# Approximate values from a learned model (not simulated directly)

BeZr–amorphous HfO2 interface / ML-DFT-r2SCAN (remark: a learned potential made the glass; this method failed a lab check) / effective work function 3.50 eV
PtTa–amorphous Al2O3 interface, with 4.5 interfacial O atoms per nm² / ML-DFT-r2SCAN (remark: a learned potential made the glass; this method failed a lab check) / effective work function 4.78 eV
Al3Ir–amorphous Al2O3 interface / ML-DFT-r2SCAN (remark: a learned potential made the glass; this method failed a lab check) / effective work function 3.65 eV
ZrTi–amorphous ZrO2 interface / ML-DFT-r2SCAN (remark: a learned potential made the glass; this method failed a lab check) / effective work function 3.73 eV